Output of a DFT surrogate for materials that may not exist (not simulated directly)

compound & theory & remark & work of separation (WoS) [J m⁻²] \\
\hline
cubic V3Ge(100) deposited on orthorhombic PtSi(101) & ML-r2SCAN+rVV10 & this method failed a lab check & 3.82 \\
monoclinic Ag2SiS3(001) deposited on triclinic HfZrO4(101) [baddeleyite (-101)] & ML-r2SCAN+rVV10 & this method failed a lab check & 0.76 \\
rhombohedral KTbS2(0001) deposited on cubic BaTe(100) & ML-r2SCAN+rVV10 & this method failed a lab check & 0.20 \\
P63/mmc Ti(10-11) on Pna21 CdP2(100) & ML-r2SCAN+rVV10 & this method failed a lab check & 2.72 \\
cubic TaN(100) deposited on rhombohedral RbIO3(11-20) & ML-r2SCAN+rVV10 & this method failed a lab check & 2.90 \\
hexagonal MoS2(0001) deposited on orthorhombic MgTi2O5(110) & ML-r2SCAN+rVV10 & this method failed a lab check & 0.35 \\
orthorhombic Sb2Se3(100) deposited on tetragonal ZrO2(001) & ML-r2SCAN+rVV10 & this method failed a lab check & 0.33 \\
orthorhombic Cu3Sn(001) deposited on 6H SiC(0001)A, fit 2 & ML-r2SCAN+rVV10 & this method failed a lab check & 2.90 \\